Estimates for ideal, clean interfaces

Within estimated r²SCAN+rVV10, Ba(110) on Mo-ended Mo3Si(110) (A15 structure) (remark: this method has passed no lab check, and failed one on pairs that react) is found to have an interface separation energy of 2.26 J/m².
Within estimated r²SCAN+rVV10, YAg (111) (Pm-3m) with a TaGe<sub>2</sub> (0001) (P6<sub>2</sub>22) overlayer is found to have a work of separation per unit area of 2.48 J/m².
Within estimated r²SCAN+rVV10, Pmn21 Cu2ZnSiS4(110) on Fm-3m KCl(100) is found to have a work of separation per unit area of 0.25 J/m².
Within estimated r²SCAN+rVV10, Cmcm ZrTe5(010) on P-3m1 ZrTe2(0001) is found to have a work of separation per unit area of 0.22 J/m².
P-6m2 LiPd(10-10) on P-3m1 Ba5Nb4O15(0001) was studied in estimated r²SCAN+rVV10 (remark: this method failed a lab check: work of separation), where its work of separation per unit area equals 1.33 J/m².
Within estimated r²SCAN+rVV10, Ti<sub>6</sub>O (10-10) (P-31c) with a PtIn<sub>2</sub> (110) (Fm-3m) overlayer is found to have a work of separation per unit area of 3.2 J/m².
Within estimated r²SCAN+rVV10, I4/mmm WSi2(110) on Fd-3m HfMo2(100) is found to have a work of separation per unit area of 4.46 J/m².
Within estimated r²SCAN+rVV10, LaYO<sub>3</sub> (110) (Pnma) with a V<sub>3</sub>Ge (111) (Pm-3n) overlayer (remark: this method failed a lab check: work of separation) is found to have a work of separation per unit area of 2.07 J/m².
Within estimated r²SCAN+rVV10, P63/mmc Hf(10-11) on P63/mmc Ti3Al(0001) is found to have a work of separation per unit area of 3.78 J/m².
Ta (110) (Im-3m) with a PtSb (10-10) (P6<sub>3</sub>/mmc) overlayer was studied in estimated r²SCAN+rVV10, where its work of separation per unit area equals 3.15 J/m².
Ti<sub>4</sub>O<sub>5</sub> (001) (I4/m) with a SrPd<sub>2</sub> (111) (Fd-3m) overlayer was studied in estimated r²SCAN+rVV10, where its work of separation per unit area equals 1.52 J/m².
Ir<sub>3</sub>Si<sub>4</sub> (100) (Pnma) with a Cd (10-11) (P6<sub>3</sub>/mmc) overlayer was studied in estimated r²SCAN+rVV10, where its work of separation per unit area equals 2.13 J/m².
BN (0001) (P6<sub>3</sub>/mmc) with a HfTe<sub>2</sub> (0001) (P-3m1) overlayer was studied in estimated r²SCAN+rVV10 (remark: this method failed a lab check: work of separation), where its work of separation per unit area equals 0.35 J/m².
YAlO<sub>3</sub> (110) (Pnma) with a HoMg (100) (Pm-3m) overlayer was studied in estimated r²SCAN+rVV10 (remark: this method failed a lab check: work of separation), where its work of separation per unit area equals 1.98 J/m².
Within estimated r²SCAN+rVV10, Ru<sub>4</sub>Si<sub>3</sub> (001) (Pnma) with an YMg (100) (Pm-3m) overlayer is found to have a work of separation per unit area of 3.26 J/m².
MgAu (110) (Pm-3m) with a Cr (110) (Im-3m) overlayer was studied in estimated r²SCAN+rVV10, where its work of separation per unit area equals 3.11 J/m².
YAlO<sub>3</sub> (100) (Pnma) with an Au (110) (Fm-3m) overlayer was studied in estimated r²SCAN+rVV10 (remark: this method failed a lab check: work of separation), where its work of separation per unit area equals 1.11 J/m².
Ta (110)/LaScO<sub>3</sub> (010) (orthorhombic perovskite structure) was studied in estimated r²SCAN+rVV10 (remark: this method failed a lab check: a work of adhesion's change between two substrates), where its interface separation energy equals 2.02 J/m².
LaRh (010) (Cmcm) with a Ta<sub>3</sub>B<sub>2</sub> (100) (P4/mbm) overlayer was studied in estimated r²SCAN+rVV10, where its work of separation per unit area equals 2.61 J/m².
Within estimated r²SCAN+rVV10, Rb<sub>2</sub>S (110) (Fm-3m) with a MoS<sub>2</sub> (0001) (P6<sub>3</sub>/mmc) overlayer is found to have a work of separation per unit area of 0.33 J/m².
R-3 CrGeTe3(0001) on R-3m YOF(0001) was studied in estimated r²SCAN+rVV10, where its work of separation per unit area equals 0.37 J/m².
Within estimated r²SCAN+rVV10, Si (100) (Fd-3m) with a CoSn<sub>2</sub> (100) (I4/mcm) overlayer (remark: this method failed a lab check: work of separation) is found to have a work of separation per unit area of 1.78 J/m².
Within estimated r²SCAN+rVV10, Cmce BaB2Se6(001) on Amm2 BaTiO3(010) is found to have a work of separation per unit area of 0.49 J/m².
Ru (0001)/Mo-terminated Mo<sub>2</sub>B (001) (CuAl2 structure) was studied in estimated r²SCAN+rVV10 (remark: this method has passed no lab check, and failed one on pairs that react), where its interface separation energy equals 5.69 J/m².